Estimates, from a fitted model

# ML-estimated band gap [eV]
AgAlSe<sub>4</sub>Zn<sub>2</sub>: 2.37
Br<sub>5</sub>CdSbSe<sub>2</sub>Zn<sub>2</sub>: 2.53
Br<sub>3</sub>MgRb: 6.33
Br<sub>6</sub>C<sub>6</sub>Hg<sub>8</sub>O<sub>5</sub>: 3.19
In<sub>0.3</sub>Al<sub>0.7</sub>As<sub>0.7</sub>P<sub>0.3</sub>: 2.17
Ag<sub>3</sub>PSe<sub>4</sub>: 1.60
MnIn2PbSe5: 1.38
CoAs<sub>1.6</sub>O<sub>0.4</sub>: 0.39